Learned estimates of DFT results for known or invented materials (not simulated directly)

With ML-r2SCAN+U, we obtain for LaNiScRuO6 in P4/nmm a largest atomic moment of 1.6 μB.
Calculations on the Sn0.03125Si0.96875/Ge0.3125Si0.6875 heterojunction (substrate: Si0.75Ge0.25(001)) with ML-HSE06+SOC yield an estimated first layer's gap of 1.0 eV.
With ML-DFT-r2SCAN, we obtain for VTiIrPd in I-4m2 a wavelength (dip in reflectance) of 499 nm.
Calculations on Ni6Ge in I4/mmm with ML-DFT-r2SCAN yield an elastic constant (C33) of 283 GPa.